## BiAlInAs [I2₁2₁2₁], As/In site exchange, charge: 0
ML-r2SCAN results
energy to exchange two nearby atoms: 2.4 eV

## Zn2V2O7 [C2/c], Zn and V on each other's sites, charge: 0
ML-r2SCAN results
energy to exchange two nearby atoms: 3.0 eV

## Fe3Al [Pm-3m], Al and Fe on each other's sites, charge: 0
ML-r2SCAN results
energy to exchange two nearby atoms: 0.6 eV

## Cu₅V [P4/mmm], Cu/V site exchange, charge: 0
ML-r2SCAN results
energy to exchange two nearby atoms: 0.2 eV

## GaIn₇Sb₈ [F4̄3m], Ga/In site exchange, charge: 0
ML-r²SCAN+rVV10 results
energy to exchange two nearby atoms: -0.1 eV

## YMn2Si2 [I4/mmm], Mn and Si on each other's sites, charge: 0
ML-r2SCAN results
energy to exchange two nearby atoms: 2.6 eV

## Co₂V₂Sr₄Te₂O₁₅ [C2], Co/Te site exchange, charge: 0
ML-r²SCAN+U results
energy to exchange two nearby atoms: 2.0 eV

## Ga₂Ta₅Si₃ [R3̄m], Ga/Ta site exchange, charge: 0
ML-r2SCAN results
energy to exchange two nearby atoms: 2.6 eV

## Chevrel-phase Mo₃S₄, Mo/S site exchange, charge: 0
ML-r2SCAN results
energy to exchange two nearby atoms: 6.1 eV

## Cr₂Si₃ [Pbcn], Cr/Si site exchange, charge: 0
ML-r2SCAN results
energy to exchange two nearby atoms: 2.9 eV

## Al₈Zn₄Np [I4/mmm], Al/Zn site exchange, charge: 0
ML-r2SCAN results
energy to exchange two nearby atoms: 0.1 eV

## MoNbBa₂O₆ [Fm3̄m], Nb/Mo site exchange, charge: 0
ML-r²SCAN+U results
energy to exchange two nearby atoms: 1.2 eV

## Ti₃La₅N₈ [R3̄m], Ti/La site exchange, charge: 0
ML-r2SCAN results
energy to exchange two nearby atoms: 1.8 eV

## YTaO4 [C2/c], Ta and Y on each other's sites, charge: 0
ML-r2SCAN results
energy to exchange two nearby atoms: 2.6 eV

## InZrNi₂ [Fm3̄m], In/Ni site exchange, charge: 0
ML-r2SCAN results
energy to exchange two nearby atoms: 1.8 eV

## ZrSrN₂ [I4₁/amd], Sr/Zr site exchange, charge: 0
ML-r2SCAN results
energy to exchange two nearby atoms: 1.2 eV

## HoKRb₂F₆ [P2₁/c], K/Rb site exchange, charge: 0
ML-r2SCAN results
energy to exchange two nearby atoms: 0.1 eV

## InRuSc [P6̄2m], Sc/Ru site exchange, charge: 0
ML-r2SCAN results
energy to exchange two nearby atoms: 1.3 eV

## Mo₆Nb₅Ta [Immm], Mo/Nb site exchange, charge: 0
ML-r2SCAN results
energy to exchange two nearby atoms: 0.0 eV

## V₇ZrN₈ [Fm3̄m], V/Zr site exchange, charge: 0
ML-r2SCAN results
energy to exchange two nearby atoms: 0.0 eV

## pyrochlore gadolinium titanate, Gd/Ti site exchange, charge: 0
ML-r2SCAN results
energy to exchange two nearby atoms: 2.1 eV

## SnCu₂O₄ [I4₁/amd], Cu/Sn site exchange, charge: 0
ML-r2SCAN results
energy to exchange two nearby atoms: 1.8 eV

## AuPClF₃ [Pnma], F/Au site exchange, charge: 0
ML-r2SCAN results
energy to exchange two nearby atoms: 1.8 eV

## Mo₄W₅Nb [P4/mmm], Nb/W site exchange, charge: 0
ML-r2SCAN results
energy to exchange two nearby atoms: -0.3 eV

## Sr₄Ba₃ [I4/mmm], Ba/Sr site exchange, charge: 0
ML-r2SCAN results
energy to exchange two nearby atoms: -0.1 eV

## ScGaSiO5 [P21/c], Ga and Si on each other's sites, charge: 0
ML-r2SCAN results
energy to exchange two nearby atoms: 1.4 eV

## SrTiC [Pmmn], C and Sr on each other's sites, charge: 0
ML-r2SCAN results
energy to exchange two nearby atoms: 6.3 eV

## RuCr₃O₆ [Pa3̄], Cr/Ru site exchange, charge: 0
ML-r2SCAN results
energy to exchange two nearby atoms: 0.9 eV

## neodymium copper oxide [Cmce], Cu/Nd site exchange, charge: 0
ML-r2SCAN results
energy to exchange two nearby atoms: 3.1 eV

## Ga₂VNb₂ [P4/mbm], Ga/V site exchange, charge: 0
ML-r2SCAN results
energy to exchange two nearby atoms: 1.8 eV

## NaMg₆O₈ [Fm3̄m], Na/Mg site exchange, charge: 0
ML-r2SCAN results
energy to exchange two nearby atoms: 0.9 eV

## Ga₉Te₂ [Cmc2₁], Ga/Te site exchange, charge: 0
ML-r2SCAN results
energy to exchange two nearby atoms: 0.7 eV